Estimated by a model fitted to DFT

We ran ML-r2SCAN+rVV10 on P4/mmm K2PdCl4(100) on R-3m NaYS2(0001) and found that its separation work is 0.72 J/m².
We ran ML-r2SCAN+rVV10 on Rh (001) on C-ended Ti₃AlC (001) (remark: this method has passed no lab check, and failed one on pairs that react) and found that its ideal work of separation (W_sep) is 4.86 J/m².
When P63/mmc NiAs(10-11) on P63/mmc Nb2GaC(0001) is calculated with ML-r2SCAN+rVV10, the separation work is 4.19 J/m².
We ran ML-r2SCAN+rVV10 on Pm-3m ScPt(110) on Pnma NiGe(001) and found that its separation work is 2.6 J/m².
We ran ML-r2SCAN+rVV10 on P21/c MoO2(10-1) on I41/amd Sn(100) and found that its separation work is 0.74 J/m².
When tetragonal Sr₂Nb₅O₉ (001) on top of orthorhombic AgCuS (100) is calculated with ML-r2SCAN+rVV10 (remark: this method failed a lab check: work of separation), the separation work is 1.16 J/m².
We ran ML-r2SCAN+rVV10 on fluorite-type NiSi₂ (110) on top of rhombohedral TiNb₃O₆ (10-11) (remark: this method failed a lab check: work of separation) and found that its separation work is 1.19 J/m².
We ran ML-r2SCAN+rVV10 on tetragonal TiAl (101) on top of hexagonal ZrB₂ (0001) and found that its separation work is 5.38 J/m².
When hexagonal NbAu₂ (11-20) on top of fcc Pt (111) is calculated with ML-r2SCAN+rVV10, the separation work is 4.21 J/m².
When Re (0001) on ThO₂ (111) is calculated with ML-r2SCAN+rVV10 (remark: this method failed a lab check: a work of adhesion's change between two substrates), the ideal work of separation (W_sep) is 1.23 J/m².
When P63/mcm Mn5Ge3(10-10) on P-62m TaN(10-10) is calculated with ML-r2SCAN+rVV10, the separation work is 3.05 J/m².
When trigonal CaMg₂As₂ (10-11) on top of rhombohedral KErS₂ (10-14) is calculated with ML-r2SCAN+rVV10, the separation work is 0.73 J/m².